Rough figures, taken from calculations and perturbed at random

According to approximate DFT-HSE06, W(Hf)-Zr(Hf) in m-HfO2 (remark: some electrons of W_Hf–Zr_Hf(-3) may be the host's own; some electrons of W_Hf(-3) may be the host's own) has a complex binding energy (W(Hf)[-3] + Zr(Hf)[0] -> (W(Hf)–Zr(Hf))[-3], positive if bound) of 0.03 eV.